Every entry in this file is a machine-learned estimate of what the listed functional would return, not a calculated or measured result. Some random noise has been added.

The estimated r2SCAN data give the segregation energy per dopant atom for Zn at an interstitial site at an interface site in the amorphous TiO2/Ge(001) stack (remark: an idealized interface; a learned potential made the glass) as -3.1 eV.
[estimated r2SCAN] The interfacial segregation energy (energy at the preferred interface site, taking the semiconductor interior as zero) for RhSi (FeSi type) on Si(110) with one Pt atom in an interstitial position at the interface (remark: an idealized interface) is -1.9 eV.
The value we adopt for the estimated r2SCAN dopant segregation energy of Te occupying one Ge site at the plane of contact between NiSi and Ge(111) (remark: an idealized interface) is -2.0 eV.
Property: dopant segregation energy (best interface site relative to the semiconductor interior, negative if the interface is preferred); system: P substituting for Si at the plane of contact between Pt2Si and Si(110) (remark: an idealized interface); estimated r2SCAN value: -1.5 eV.
Going by estimated r2SCAN, the segregation energy per atom (most stable interface position minus a position inside the semiconductor) for substitutional Sb at the Pt5Ga3/Si(001) interface (remark: an idealized interface) should be -0.25 eV.
With the estimated r2SCAN functional, the segregation energy (negative when the best interface site is more stable than a site inside the semiconductor) for an interstitial Sc atom at the interface between TaRu (relaxed from COD 1523017) and Si(111) (remark: an idealized interface) works out to about -3.1 eV.
As for an interface between ErBi and Si(111) containing Sn substituting for Si (remark: an idealized interface), the best-site segregation energy (interface minus semiconductor interior) with estimated r2SCAN comes out at -0.1 eV.
If estimated r2SCAN is used for Te at a site normally held by Si in the interfacial region of ScGa2/Si(001) (remark: an idealized interface), the resulting dopant segregation energy (best interface site relative to the semiconductor interior, negative if the interface is preferred) is -1.8 eV.
Method: estimated r2SCAN; property: segregation energy; structure: the Ir2Si/Ge(110) heterointerface hosting one Ni atom in an interstitial position (remark: an idealized interface); value: -1.52 eV.
The interface segregation energy (referenced to the dopant inside the semiconductor, negative if the best interface site attracts it) obtained with estimated r2SCAN for the Ta interstitial at the interface of Si(111) with an overlayer of Zr5Si3 (remark: an idealized interface) is about -3.2 eV.
